Calculated results with some random noise added

At the approximate HSE06 level, Au on Si's site next to interstitial Na in diamond cubic Si (Fd-3m) shows a binding energy (attraction positive) for Au_Si(-1) + Na_i(+1) → Au_Si–Na_i(0) of 1.12 eV. According to approximate HSE06, Mg on the Hf site paired with N at an O site in monoclinic HfO2 has a binding energy of the neutral pair of 1.72 eV.